Values estimated by a neural network for materials that may not exist.

| formula | functional | remark | barrier height ΦBn [eV] |
|---|---|---|---|
| monolayer PtSe2 on NiAl(110) | ML-r²SCAN+rVV10 with HSE06 band edges | this method failed a lab check | 1.0 |
| ML GaS in contact with Fe(110) | ML-r²SCAN+rVV10 with HSE06 band edges | this method failed a lab check | 0.7 |
| ML GaSe in contact with Ni(110) | ML-r²SCAN+rVV10 with HSE06 band edges | this method failed a lab check | 0.9 |
| ML SnS₂ in contact with NbSe₂ | ML-r²SCAN+rVV10 with HSE06 band edges | this method failed a lab check | 0.8 |
| ML PtSe₂ in contact with Cr(110) | ML-r²SCAN+rVV10 with HSE06 band edges | this method failed a lab check | 1.2 |
| ML WSSe (Se side down) in contact with Ag(111) | ML-r²SCAN+rVV10 with HSE06 band edges | this method failed a lab check | 0.7 |
| ML GaS in contact with HfN(100) | ML-r²SCAN+rVV10 with HSE06 band edges | this method failed a lab check | 0.6 |
| monolayer ZrSe3 on PdTe2 | ML-r²SCAN+rVV10 with HSE06 band edges | this method failed a lab check | 0.4 |
| monolayer PdSe2 on Ru(11-20) | ML-r²SCAN+rVV10 with HSE06 band edges | this method failed a lab check | 1.2 |
| ML PdSe₂ in contact with Sb(0001) | ML-r²SCAN+rVV10 with HSE06 band edges | this method failed a lab check | 0.8 |
| ML GaTe in contact with TaSe₂ | ML-r²SCAN+rVV10 with HSE06 band edges | this method failed a lab check | 1.7 |
| ML BiOI in contact with AuAl₂(111) | ML-r²SCAN+rVV10 with HSE06 band edges | this method failed a lab check | -0.6 |